Surrogate-model predictions

At the estimated HSE06 level, Sb at a site normally held by B next to the Cu_i defect in zinc-blende BN (remark: shallow levels aren't counted) shows a transition level for +4/+3 relative to the VBM of 0.07 eV.
According to ML-predicted HSE06, Nb on Ga's site next to interstitial C in zinc-blende GaAs (remark: shallow levels aren't counted) has an energy of the +1/0 transition above the valence band top of 0.61 eV.
At the ML-predicted HSE06 level, the first-neighbour pair formed by one Cu atom in place of a host Si atom and one Ga atom in place of a host N atom in orthorhombic Si2N2O shows a binding energy (attraction positive) for Cu_Si(0) + Ga_N(+1) → Cu_Si–Ga_N(+1) of 4.41 eV.
According to estimated HSE06, the Cu_In–V_In complex with charge -4 in In2O3 in Ia-3 (bixbyite) has a migration energy of 1.89 eV.
At the ML-estimated DFT-HSE06 level, a complex of interstitial vanadium and a substitutional Pt atom in c-Si shows a binding energy (positive if they attract) (Fermi level at mid-gap) of 1.24 eV.
According to ML-estimated r2SCAN, Br on interstitial sites, q = -1 in BeO in P63mc (wurtzite) has a diffusion barrier of 1.7 eV.
At the ML-predicted HSE06 level, S on O's site next to a vacancy of O in Hf0.5Zr0.5O2 in hafnia's polar orthorhombic form, with Hf and Zr in alternate (001) planes (remark: shallow levels aren't counted) shows a +6/+4 ionization level above the VBM of 1.12 eV.
According to ML-predicted HSE06, the Fe_Al-C_i pair in cubic AlAs (remark: shallow levels aren't counted) has a -1/-2 charge-state transition energy above the VBM of 1.91 eV.
According to surrogate HSE06, Hf at a site normally held by Ga adjacent to F at an interstitial site in CuAu-I ordered InGaAs2 in P-4m2 (an ordered alloy) has an equilibrium binding energy at the valence band's top of 0.42 eV.
According to ML-estimated HSE06, the Ga_C-Mg_C complex in cubic diamond (C) has a binding energy (positive if they attract) (between neutral defects) of 4.69 eV.
According to estimated HSE06, the first-neighbour pair formed by Be at a site normally held by Ce and Na at a site normally held by Ce in fluorite CeO2 has a binding energy (positive if they attract) (Be_Ce(-2) + Na_Ce(-1) → Be_Ce–Na_Ce(-3)) of 0.86 eV.
At the ML-predicted HSE06 level, Fe on Al's site next to interstitial Li in α-Al2O3 (remark: shallow levels aren't counted) shows a E(0/-1) − E_VBM of 6.74 eV.
According to ML-predicted HSE06, the -4 state of Hf(Zr) diffusing via V(Zr) in tetragonal ZrO2 has a migration enthalpy of 3.35 eV.
According to ML-HSE06, the nearest-neighbour configuration of F at a site normally held by O and a single Zr atom replacing La in hexagonal La2O3 in P-3m1 has a neutral binding energy of 0.58 eV.
At the estimated HSE06 level, the Ca_Mg-Mg_i pair in MgO in Fm-3m shows a binding energy (positive if they attract) (Ca_Mg(0) + Mg_i(+2) → Ca_Mg–Mg_i(+2)) of 0.1 eV.
At the surrogate HSE06 level, La on Ga's site next to Mg on Ga's site in wurtzite GaN in P63mc shows a neutral-state association energy of 0.71 eV.
At the ML-predicted HSE06 level, a nearest-neighbor pair of a Te_P substitution and a Cl atom occupying a P site in zinc-blende InP (remark: shallow levels aren't counted) shows a +3/+1 charge-state transition energy above the VBM of 0.82 eV.
According to surrogate HSE06, substitutional Be on the Si site as a nearest neighbour of substitutional P on the Si site in α-quartz SiO2 in P3221 has a binding energy (positive if they attract) (Be_Si(-2) + P_Si(-1) → Be_Si–P_Si(-3)) of -0.74 eV.
According to ML-estimated HSE06, the first-neighbour pair formed by one C atom in place of a host Al atom and P at a site normally held by N in wurtzite AlN in P63mc (remark: shallow levels aren't counted) has a position of the +3/+1 level above the VBM of 0.68 eV.
At the ML-predicted r2SCAN level, the Mo interstitial with charge +2 in tetragonal SrTiO3 shows a migration barrier of 1.61 eV.
At the ML-HSE06 level, a single Ga atom replacing Si as a nearest neighbour of P substituting for Si in 3C-SiC in F-43m shows a binding energy of the neutral pair of 2.49 eV.
According to ML-estimated r2SCAN, vacancy-assisted In on Ta sites (with V_Ta) in TaC (rock-salt) has a kinetic barrier to long-range diffusion of 4.97 eV.
At the ML-predicted r2SCAN level, As hopping via vacancies in Ga2O3 in C2/m (β-phase, on O's site, paired with a vacancy of O, charge +1) shows a migration barrier of 2.6 eV.
According to surrogate HSE06, the Mg_La-Li_i pair in rhombohedral perovskite LaAlO3 (remark: shallow levels aren't counted) has a transition level above valence band (+2/+1) of 0.19 eV.